Estimates, from a fitted model

Each compound, then its ML-estimated lowest direct gap [eV]
Li₂H₂C₇O₆, 4.12
GeS0.09Se0.91, 1.24
RhGe₃P₃ (Cm, monoclinic), 1.41
WRe₀.₀₀₁Se₁.₉₉₉, 1.66
Ba₃Sb₆PbSe₁₃ (P2₁/m, monoclinic), 1.30
NaGeP (P6₃mc, hexagonal), 1.78
Tl₂GeI₆, 1.38
SrDyAgSe3, 2.40